formula; symmetry; system; theory; remark; (−1/0) level relative to the valence band maximum [eV]
Sr2GaSiP; P21/m; Cr on Ga's site; ML-r2SCAN+rVV10 with HSE06 band edges; further charges may be stable; 0.3